Formula, System, Functional, Heat of solution with respect to the pure elemental solute [eV]
bcc Mg, dilute-limit Sb incorporation, ML-r2SCAN meta-GGA, -0.47